As for Bi1.33Sb0.67Se3, its ML-estimated band gap is 0.60 electron-volts.

RT ML-estimated band gap E_g of B3FNi5O9: 3.33 eV

Here, AuGeNaS3 has an ML-estimated energy gap of 2.47 eV.

Importantly, the ML-estimated C_12 of Rh0.2Pd0.8 is 160 GPa.

The reference value for the ML-estimated tensile modulus of Ti0.86Ta0.14C is 522 GPa.

OK so BaC2CdO6 has an ML-estimated bulk modulus K of 60 GPa.

The room-temperature ML-estimated band gap in LaPN1.95S0.05O is 3.74 eV.

Near room temperature, the ML-estimated forbidden gap of K0.95Ag0.05NaSe is 2.64 eV.

In Mo2Na2S6Zn the ML-estimated fundamental gap is 1.25 electronvolts at room temperature.

Product: PrTa
ML-estimated elastic constant C12: 32 GPa

Sample: MgTeO4 [P21/c]. Known ML-estimated refractive index: 1.77.

Meanwhile, the ML-estimated band gap of Bi4Ca6O24P3Y3 is 3.4 eV.